# A fitted model's guesses for known or invented materials (not simulated directly)

ML-r2SCAN predicts that BiFe<sub>2</sub>Se<sub>4</sub> (#126) has a heat of formation of -0.4 eV atom⁻¹. ML-r2SCAN gives SbW<sub>3</sub>Rh<sub>4</sub> (#139) a heat of formation of -0.1 eV atom⁻¹. ML-r2SCAN+rVV10 gives AgMg<sub>7</sub>Te<sub>16</sub>F<sub>48</sub> (#1) a heat of formation of -2.4 eV atom⁻¹. ML-r2SCAN+rVV10 gives AsTeSe (#12) a heat of formation of 0.0 eV atom⁻¹.